# Neural-network predictions for possibly hypothetical materials

With ML-DFT (r2SCAN), we obtain for a-(TiO2)0.758(In2O3)0.124(La2O3)0.118 (remark: a learned potential made the glass) a static dielectric constant of 26.
Calculations on a-(La2O3)0.449(SrO)0.551 with ML-DFT (r2SCAN) (remark: a learned potential made the glass) yield a static dielectric constant of 21.
Calculations on a-(La2O3)0.495(Y2O3)0.339(WO3)0.165 with ML-DFT (r2SCAN) (remark: a learned potential made the glass) yield a static dielectric constant of 23.
With ML-DFT (r2SCAN), we obtain for a-(B2O3)0.449(SiO2)0.246(GeO2)0.232(ZrO2)0.072 (remark: a learned potential made the glass) a static dielectric constant of 4.3.
With ML-DFT (r2SCAN), we obtain for amorphous Ca56Sr32Cu7Al5 oxynitride with 46% N (remark: a learned potential made the glass) a static dielectric constant of 16.
Calculations on a-As31Se63S6 (at.%) with ML-DFT (r2SCAN) (remark: a learned potential made the glass) yield a static dielectric constant of 10.
Calculations on a-HfO2–SiO2–ZrO2 (74 mol% HfO2, 16 mol% SiO2, 10 mol% ZrO2) with ML-DFT (r2SCAN) (remark: a learned potential made the glass) yield a static dielectric constant of 16.
With ML-DFT (r2SCAN), we obtain for a-(SiO2)0.61(GeO2)0.31(CaO)0.08 (remark: a learned potential made the glass) a static dielectric constant of 5.2.
Calculations on a-Ge34As27Se39 (at.%) with ML-DFT (r2SCAN) (remark: a learned potential made the glass) yield a static dielectric constant of 15.
Calculations on amorphous Al93Sc7 oxide with ML-DFT (r2SCAN) (remark: a learned potential made the glass) yield a static dielectric constant of 9.
With ML-DFT (r2SCAN), we obtain for a-La2O3–HfO2–Lu2O3 (78 mol% La2O3, 16.5 mol% HfO2, 5.5 mol% Lu2O3) (remark: a learned potential made the glass) a static dielectric constant of 26.
With ML-DFT (r2SCAN), we obtain for a-Si0.48B0.29Bi0.23O0.89N0.57 (remark: a learned potential made the glass) a static dielectric constant of 9.
Calculations on amorphous Pd79Si21 oxide with ML-DFT (r2SCAN) (remark: a learned potential made the glass) yield a static dielectric constant of 13.
With ML-DFT (r2SCAN), we obtain for a-(Ta2O5)0.542(Al2O3)0.327(SiO2)0.131 (remark: a learned potential made the glass) a static dielectric constant of 12.
Calculations on a-(MgO)0.667(GeO2)0.208(Ga2O3)0.042(SnO2)0.083 with ML-DFT (r2SCAN) (remark: a learned potential made the glass) yield a static dielectric constant of 11.
Calculations on a-(TiO2)0.824(Ta2O5)0.176 with ML-DFT (r2SCAN) (remark: a learned potential made the glass) yield a static dielectric constant of 27.
Calculations on a-(HfO2)0.616(Al2O3)0.163(SiO2)0.221 with ML-DFT (r2SCAN) (remark: a learned potential made the glass) yield a static dielectric constant of 13.
With ML-DFT (r2SCAN), we obtain for amorphous Al2O3-B2O3-SiO2 (molar ratio 36.6:26:37.4) (remark: a learned potential made the glass) a static dielectric constant of 5.4.
With ML-DFT (r2SCAN), we obtain for a-HfO2–ZrO2–La2O3 (85.7 mol% HfO2, 12.2 mol% ZrO2, 2 mol% La2O3) (remark: a learned potential made the glass) a static dielectric constant of 20.
Calculations on amorphous Si67La23Ir10 oxynitride with 53% N with ML-DFT (r2SCAN) (remark: a learned potential made the glass) yield a static dielectric constant of 13.
With ML-DFT (r2SCAN), we obtain for a-SiO2–TiO2 (92 mol% SiO2, 8 mol% TiO2) (remark: a learned potential made the glass) a static dielectric constant of 4.1.
Calculations on a-(Nb2O5)0.436(TiO2)0.496(Ga2O3)0.068 with ML-DFT (r2SCAN) (remark: a learned potential made the glass) yield a static dielectric constant of 24.
With ML-DFT (r2SCAN), we obtain for a-Ta2O5–HfO2 (61.3 mol% Ta2O5, 38.7 mol% HfO2) (remark: a learned potential made the glass) a static dielectric constant of 18.
Calculations on amorphous As60La21Al19 with ML-DFT (r2SCAN) (remark: a learned potential made the glass) yield a static dielectric constant of 19.
With ML-DFT (r2SCAN), we obtain for amorphous Ta47Ge22Se18Ga13 oxide (remark: a learned potential made the glass) a static dielectric constant of 12.
With ML-DFT (r2SCAN), we obtain for amorphous Si77Ca23 oxynitride with 23% N (remark: a learned potential made the glass) a static dielectric constant of 7.3.
With ML-DFT (r2SCAN), we obtain for amorphous K56Hf44 oxide (remark: a learned potential made the glass) a static dielectric constant of 12.
With ML-DFT (r2SCAN), we obtain for amorphous B68Al19Ge8P5 oxide (remark: a learned potential made the glass) a static dielectric constant of 4.2.
Calculations on a-ZrO2–Ta2O5–Al2O3 (87 mol% ZrO2, 6.8 mol% Ta2O5, 6.2 mol% Al2O3) with ML-DFT (r2SCAN) (remark: a learned potential made the glass) yield a static dielectric constant of 22.
With ML-DFT (r2SCAN), we obtain for a-(ZnO)0.724(In2O3)0.172(Ta2O5)0.055(HfO2)0.049 (remark: a learned potential made the glass) a static dielectric constant of 16.
With ML-DFT (r2SCAN), we obtain for amorphous Cr50Al21Ti17La12 oxide (remark: a learned potential made the glass) a static dielectric constant of 14.
Calculations on a-(SiO2)0.519(HfO2)0.376(Al2O3)0.105 with ML-DFT (r2SCAN) (remark: a learned potential made the glass) yield a static dielectric constant of 8.